Surrogate-model predictions

According to surrogate r²SCAN+rVV10, Sn(100) on Li2SiO3(100) (lithium metasilicate structure) (remark: this method failed a lab check: a work of adhesion's change between two substrates) has a separation work of 0.3 J/m^2. At the surrogate r²SCAN+rVV10 level, the cubic TaC(100)/hexagonal Dy(0001) interface shows an ideal work of separation (W_sep) of 2.8 J/m^2. At the surrogate r²SCAN+rVV10 level, the hexagonal LaGa2(10-12)/hexagonal Os(0001) interface shows an ideal work of separation (W_sep) of 3.3 J/m^2. According to surrogate r²SCAN+rVV10, the TiO2(110) [P4_2/mnm]/rhombohedral NaRhO2(10-14) interface has an ideal work of separation (W_sep) of 0.9 J/m^2. At the surrogate r²SCAN+rVV10 level, the monoclinic CuAl(001)/TiSi2(001) [Cmcm] interface shows an ideal work of separation (W_sep) of 2.7 J/m^2. According to surrogate r²SCAN+rVV10, Al(111) in contact with C-terminated Ti3AlC(001) (remark: this method has passed no lab check, and failed one on pairs that react) has a separation work of 2.7 J/m^2. According to surrogate r²SCAN+rVV10, Pbam Ti9Se2(100) on Fd-3m LaMg2(110) has an ideal work of separation (W_sep) of 2.3 J/m^2. At the surrogate r²SCAN+rVV10 level, Ni(111) on Ni2B(112) (CuAl2 structure) (remark: this method has passed no lab check, and failed one on pairs that react) shows a separation work of 4.2 J/m^2. At the surrogate r²SCAN+rVV10 level, the hexagonal LaGa2(10-11)/tetragonal Zr3Te(101) interface shows an ideal work of separation (W_sep) of 2.1 J/m^2. At the surrogate r²SCAN+rVV10 level, the TiSi2(001) [Cmcm]/cubic Mg2Sn(111) interface (remark: this method failed a lab check: work of separation) shows an ideal work of separation (W_sep) of 0.9 J/m^2. At the surrogate r²SCAN+rVV10 level, CoAl(110) in contact with WSi2(110) (remark: this method has passed no lab check, and failed one on pairs that react) shows a separation work of 4.1 J/m^2. At the surrogate r²SCAN+rVV10 level, the cubic LaCd(100)/rhombohedral RbHoS2(11-20) interface (remark: this method failed a lab check: work of separation) shows an ideal work of separation (W_sep) of 1.2 J/m^2.